Estimated by a model fitted to DFT

With ML-estimated DFT-HSE06, we obtain for a Si–Re defect pair (Si$_{\mathrm{S}}$–Re$_{\mathrm{Mo}}$) in 2H-moly disulfide (#194) (remark: shallow levels aren't counted) a transition level above valence band (+1/0) of 0.23 eV.
With surrogate DFT-HSE06, we obtain for Lu on Ga's site next to Mn on Ga's site in wurtzite GaN (P63mc) (remark: shallow levels aren't counted) a transition level above valence band (+1/0) of 0.88 eV.
Calculations on a vanadium interstitial defect neighboring Ca replacing Hf in monoclinic hafnium(IV) oxide (#14) with ML-predicted DFT-HSE06 (remark: shallow levels aren't counted) yield a transition level above valence band (-1/-2) of 4.55 eV.
Calculations on Mn on Ga's site next to Sr on Ga's site in InGaZnO4 (P2/m) (an ordered alloy) with estimated DFT-HSE06 (remark: shallow levels aren't counted) yield a transition level above valence band (0/-1) of 1.63 eV.
With estimated DFT-HSE06, we obtain for a Sn–Sc defect pair (Sn$_{\mathrm{Al}}$–Sc$_{\mathrm{Al}}$) in corundum (aluminum(III) oxide) (remark: shallow levels aren't counted) a transition level above valence band (-2/-3) of 7.88 eV.
With ML-predicted DFT-HSE06, we obtain for a Ni–Sc defect pair (Ni$_{\mathrm{i}}$–Sc$_{\mathrm{Mg}}$) in magnesium monoxide (MgO) (remark: shallow levels aren't counted) a transition level above valence band (+2/+1) of 3.48 eV.
Calculations on Ca on Sn's site next to Mg on Sn's site in rutile SnO2 (P42/mnm) with ML-estimated DFT-HSE06 (remark: shallow levels aren't counted) yield a transition level above valence band (-2/-3) of 2.09 eV.
Calculations on Ge on Ga's site next to interstitial Na in zinc-blende GaAs (F-43m) with ML-DFT-HSE06 (remark: shallow levels aren't counted) yield a transition level above valence band (+2/0) of 1.19 eV.
With ML-predicted DFT-HSE06, we obtain for F on Ge's site next to interstitial Li in diamond-cubic Ge (Fd-3m) (remark: shallow levels aren't counted) a transition level above valence band (+1/0) of 0.23 eV.
With ML-predicted DFT-HSE06, we obtain for an Y–Ti defect pair (Y$_{\mathrm{Ca}}$–Ti$_{\mathrm{Ca}}$) in fluorite calcium difluoride (remark: shallow levels aren't counted) a transition level above valence band (+1/0) of 8.5 eV.
Calculations on a Sc–Be defect pair (Sc$_{\mathrm{In}}$–Be$_{\mathrm{In}}$) in bixbyite diindium trioxide (#206) with surrogate DFT-HSE06 (remark: shallow levels aren't counted) yield a transition level above valence band (+1/0) of 0.96 eV.
With ML-DFT-HSE06, we obtain for a Ga–Sn defect pair (Ga$_{\mathrm{i}}$–Sn$_{\mathrm{Ga}}$) in beta-gallium sesquioxide (#12) (remark: shallow levels aren't counted) a transition level above valence band (+2/0) of 4.18 eV.
With ML-DFT-HSE06, we obtain for an O–Cr defect pair (O$_{\mathrm{i}}$–Cr$_{\mathrm{i}}$) in alpha-quartz silicon(IV) oxide (remark: shallow levels aren't counted) a transition level above valence band (-1/-2) of 7.42 eV.
With ML-DFT-HSE06, we obtain for Hf on Al's site next to Na on Al's site in rhombohedral LaAlO3 (R-3c) (remark: shallow levels aren't counted) a transition level above valence band (+1/-1) of 0.82 eV.
With estimated DFT-HSE06, we obtain for a H–C defect pair (H$_{\mathrm{i}}$–C$_{\mathrm{Al}}$) in aluminium nitride (AlN) (remark: shallow levels aren't counted) a transition level above valence band (+2/0) of 2.35 eV.
With ML-predicted DFT-HSE06, we obtain for a Se–Na defect pair (Se$_{\mathrm{Si}}$–Na$_{\mathrm{Si}}$) in elemental silicon (Si) (remark: shallow levels aren't counted) a transition level above valence band (+1/0) of 0.76 eV.
With ML-predicted DFT-HSE06, we obtain for a Cu–vacancy defect pair (Cu$_{\mathrm{i}}$–v$_{\mathrm{B}}$) in h-boron nitride (remark: shallow levels aren't counted) a transition level above valence band (+1/0) of 1.14 eV.
With ML-DFT-HSE06, we obtain for an O–Cl defect pair (O$_{\mathrm{C}}$–Cl$_{\mathrm{C}}$) in diamond (carbon) (remark: shallow levels aren't counted) a transition level above valence band (+3/+2) of 0.3 eV.
Calculations on a vacancy of N next to interstitial Be in beta-Si3N4 (P63/m) with surrogate DFT-HSE06 (remark: shallow levels aren't counted) yield a transition level above valence band (-1/-2) of 4.83 eV.
With ML-predicted DFT-HSE06, we obtain for a Se–Se defect pair (Se$_{\mathrm{O}}$–Se$_{\mathrm{O}}$) in zinc monoxide (ZnO) (remark: shallow levels aren't counted) a transition level above valence band (+2/+1) of 0.7 eV.
Calculations on As on O's site next to Te on O's site in Cu2O (Pn-3m) with ML-predicted DFT-HSE06 (remark: shallow levels aren't counted) yield a transition level above valence band (+1/0) of 0.71 eV.
Calculations on Sn on Ge's site next to interstitial Co in zinc-blende SiGe (F-43m) (an ordered alloy) with ML-DFT-HSE06 (remark: shallow levels aren't counted) yield a transition level above valence band (+1/0) of 1.05 eV.
Calculations on a vacancy–W defect pair (v$_{\mathrm{O}}$–W$_{\mathrm{Si}}$) in disilicon dinitride oxide (Si$_{2}$N$_{2}$O) (#36) with ML-predicted DFT-HSE06 (remark: shallow levels aren't counted) yield a transition level above valence band (+1/0) of 3.07 eV.
Calculations on N on P's site next to a vacancy of In in zinc-blende InP (F-43m) with surrogate DFT-HSE06 (remark: shallow levels aren't counted) yield a transition level above valence band (+1/0) of 0.12 eV.
Calculations on a W–Be defect pair (W$_{\mathrm{Zr}}$–Be$_{\mathrm{Zr}}$) in zirconium(IV) silicate (ZrSiO$_{4}$) (#141) with surrogate DFT-HSE06 (remark: shallow levels aren't counted) yield a transition level above valence band (+3/+2) of 0.03 eV.
With ML-DFT-HSE06, we obtain for Cd on Hf's site next to P on O's site in HfZrO4 (Pc) (an ordered alloy) (remark: shallow levels aren't counted) a transition level above valence band (+6/+5) of 0.1 eV.
Calculations on a vacancy–Cd defect pair (v$_{\mathrm{C}}$–Cd$_{\mathrm{C}}$) in 4H-carborundum with ML-predicted DFT-HSE06 (remark: shallow levels aren't counted) yield a transition level above valence band (+1/0) of 1.19 eV.
Calculations on Ca on Zr's site next to Re on Zr's site in monoclinic ZrO2 (P21/c) with ML-estimated DFT-HSE06 (remark: shallow levels aren't counted) yield a transition level above valence band (+3/+1) of 0.67 eV.
Calculations on a Zn–Ca defect pair (Zn$_{\mathrm{Y}}$–Ca$_{\mathrm{Y}}$) in cubic yttrium sesquioxide with ML-predicted DFT-HSE06 (remark: shallow levels aren't counted) yield a transition level above valence band (+1/0) of 0.72 eV.
Calculations on a vacancy–Ba defect pair (v$_{\mathrm{Hf}}$–Ba$_{\mathrm{Si}}$) in hafnium(IV) silicate (HfSiO$_{4}$) (#141) with ML-predicted DFT-HSE06 (remark: shallow levels aren't counted) yield a transition level above valence band (-4/-5) of 4.12 eV.